Approximate values from a learned model for known or invented materials (not simulated directly).

With ML-r2SCAN, we obtain for Pt<sub>2</sub>GaSi (space group Pmmn) an imaginary part of the dielectric constant due to interband transitions at 1.25 eV of 13.7.

Calculations on Mg<sub>5</sub>Sc<sub>2</sub>Ti<sub>6</sub>Tl<sub>6</sub>Ga<sub>5</sub> (space group R-3m) with ML-r2SCAN yield an imaginary part of the dielectric constant due to interband transitions at 1.25 eV of 33.6.

Calculations on CaMnGa<sub>3</sub> (space group Cmcm) with ML-r2SCAN yield an imaginary part of the dielectric constant due to interband transitions at 1.25 eV of 26.3.

With ML-r2SCAN, we obtain for Nb2Fe7Co13 (space group P-3m1) an imaginary part of the dielectric constant due to interband transitions at 1.25 eV of 37.1.

With ML-r2SCAN, we obtain for Y<sub>2</sub>Sc<sub>2</sub>AlRu<sub>5</sub> (space group P-3m1) an imaginary part of the dielectric constant due to interband transitions at 1.25 eV of 21.4.

With ML-r2SCAN, we obtain for Rh6AuGa2 (space group Fmmm) an imaginary part of the dielectric constant due to interband transitions at 1.25 eV of 50.2.

Calculations on Ba<sub>2</sub>Ag<sub>4</sub>Bi<sub>3</sub>Sb (space group P-4m2) with ML-r2SCAN+rVV10 yield an imaginary part of the dielectric constant due to interband transitions at 1.25 eV of 7.1.

With ML-r2SCAN, we obtain for RhPt<sub>4</sub>Al<sub>3</sub> (space group Pmma) an imaginary part of the dielectric constant due to interband transitions at 1.25 eV of 37.9.

Calculations on La6Mg3Sc3Co2Pt (space group P42/nnm) with ML-r2SCAN yield an imaginary part of the dielectric constant due to interband transitions at 1.25 eV of 28.3.

With ML-r2SCAN, we obtain for Sr5Ge6 (space group Cmmm) an imaginary part of the dielectric constant due to interband transitions at 1.25 eV of 10.1.

With ML-r2SCAN, we obtain for Ca2Ir2Al3Ga (space group Cm) an imaginary part of the dielectric constant due to interband transitions at 1.25 eV of 22.4.

With ML-r2SCAN, we obtain for TiRh<sub>3</sub> (space group Pmmn) an imaginary part of the dielectric constant due to interband transitions at 1.25 eV of 45.6.

With ML-r2SCAN, we obtain for VPtP (space group P-62m) an imaginary part of the dielectric constant due to interband transitions at 1.25 eV of 27.2.

Calculations on CPd<sub>5</sub>Li<sub>4</sub> (space group P4/mmm) with ML-r2SCAN yield an imaginary part of the dielectric constant due to interband transitions at 1.25 eV of 25.1.

With ML-r2SCAN, we obtain for Hf<sub>7</sub>Zr<sub>3</sub>NiAu (space group P4mm) an imaginary part of the dielectric constant due to interband transitions at 1.25 eV of 35.9.

Calculations on VWSc<sub>2</sub> (space group P4/mmm) with ML-r2SCAN yield an imaginary part of the dielectric constant due to interband transitions at 1.25 eV of 30.3.